Estimates, from a fitted model

For each compound: ML-estimated band-gap energy [eV]; ML-estimated average atomic volume [Å³]; ML-estimated high-frequency permittivity; ML-estimated Debye temperature [kelvin]; ML-estimated bulk modulus [GPa]
Na2OsI0.04Br5.96: 1.76 29.5 4.15 120 13.9
Ca2BeI6: 5.25 39.2 3.60 130 14.1
GdIn2IO4: 2.82 17.21 4.80 280 88
Sr3AlHO4: 5.33 14.21 3.39 430 88
EuBr0.12F2.88: 4.17 13.33 2.63 310 82
Ti3Fe2O8: 1.35 11.09 5.1 540 156
Cs0.8K0.2F: 9.62 25.1 2.18 190 26.4
Os0.99Pd0.01Se2: 1.18 17.50 15.4 350 176
Ge2Bi2Te4Se: 0.39 29.3 32.5 170 40.8
CaCuSF: 3.23 15.49 4.82 380 81
Na0.1Ga5Tl0.9S8: 3.05 22.7 5.4 260 38.6
In1.97Cr0.03O3: 3.19 12.81 4.04 420 184
Cs2TiCu3Se6: 0.99 26.9 6.4 180 25.9
SrS2.6Se0.4: 2.30 23.2 5.6 270 41.3
LiZn2GaS4 (space group Pmn21): 3.69 19.88 4.79 350 64
InTa0.2W0.8Se2: 0.82 23.9 10.0 180 43.0